Surrogate-model predictions

The Ti-on-Si substitution and N on the Si sublattice on neighbouring sites in 4H-SiC was studied in estimated HSE06 (remark: shallow levels aren't counted), where its CBM-referenced depth of ε(+1/0) equals 1.31 eV.